# A fitted model's guesses for materials that may not exist (not simulated directly)

We ran ML-r²SCAN+rVV10 on ML SnS<sub>2</sub>/ZrSiSe and found that its rigid work of separation is 0.23 J m-2.
When ML ZrNCl/Ag(100) is calculated with ML-r²SCAN+rVV10, the rigid work of separation is 0.44 J m-2.
When ML HfSe<sub>2</sub>/Ta<sub>2</sub>Se is calculated with ML-r²SCAN+rVV10, the rigid work of separation is 0.38 J m-2.
We ran ML-r²SCAN+rVV10 on ML MoTe<sub>2</sub>/TaS<sub>2</sub> and found that its rigid work of separation is 0.36 J m-2.
When ML Bi<sub>2</sub>Se<sub>3</sub>/TaN(110) is calculated with ML-r²SCAN+rVV10, the rigid work of separation is 4.51 J m-2.
When ML GaS/Ag(100) is calculated with ML-r²SCAN+rVV10, the rigid work of separation is 0.47 J m-2.
When ML MoSe<sub>2</sub>/NiSi<sub>2</sub>(110) is calculated with ML-r²SCAN+rVV10, the rigid work of separation is 0.37 J m-2.
When ML ZrSe<sub>2</sub>/IrO<sub>2</sub>(110) is calculated with ML-r²SCAN+rVV10, the rigid work of separation is 0.40 J m-2.